Estimated by a model fitted to DFT

crystal & case & theory & remark & transition level above valence band (-3/-4) [eV] \\
\hline
c-BN & empty B lattice site adjacent to Sr occupying one B site & surrogate HSE06 & shallow levels aren't counted & 4.72 \\